Surrogate-model predictions

## hexagonal manganese bismuth (10-10)/tetragonal AlInAs2(112) [zincblende (110)]
estimated r2SCAN+rVV10 results
remark: this method failed a lab check: work of separation
work of separation: 1.1 J/m²

## hexagonal vanadium aluminum carbide (0001)/L-Mg2NF(001)
estimated r2SCAN+rVV10 results
remark: this method failed a lab check: work of separation
work of separation: 1.79 J/m²

## rhombohedral cesium dichloroiodide (10-11)/cubic ScPtSb(110)
estimated r2SCAN+rVV10 results
work of separation: 1.72 J/m²

## P63/mmc Mo2GaC(0001) on P6/mmm YCu5(10-10)
estimated r2SCAN+rVV10 results
work of separation: 3.68 J/m²

## beryllium(0001) on lithium gallate (100) (β-NaFeO2 type)
estimated r2SCAN+rVV10 results
remark: this method failed a lab check: a work of adhesion's change between two substrates
work of separation: 1.8 J/m²

## 413 MAX phase AlTi4N3(0001)/cubic ytterbium(111)
estimated r2SCAN+rVV10 results
work of separation: 2.64 J/m²

## orthorhombic titanium digermanide (010)/cubic boron phosphide (110)
estimated r2SCAN+rVV10 results
remark: this method failed a lab check: work of separation
work of separation: 2.24 J/m²

## Fd-3m Bi2Ir2O7(111) on P3121 IrGe4(0001)
estimated r2SCAN+rVV10 results
work of separation: 2.1 J/m²

## P6/mmm SrAg5(10-10) on I41/a BaMoO4(101)
estimated r2SCAN+rVV10 results
remark: this method failed a lab check: work of separation
work of separation: 0.84 J/m²

## cubic MgPd(100)/hexagonal cadmium sulfide (11-20)
estimated r2SCAN+rVV10 results
remark: this method failed a lab check: work of separation
work of separation: 1.36 J/m²

## orthorhombic Pd3S(111)/monoclinic hafnium tritelluride (001)
estimated r2SCAN+rVV10 results
work of separation: 1.42 J/m²

## orthorhombic strontium zinc oxide (100)/rhombohedral yttrium oxyfluoride (0001)
estimated r2SCAN+rVV10 results
work of separation: 0.44 J/m²